Q: What does ML-r²SCAN+rVV10 give for Sr2ZnCdBr8 (Pnna) (at 300 K)?
A: The isochoric heat capacity is 1.32 MJ/(m³ K).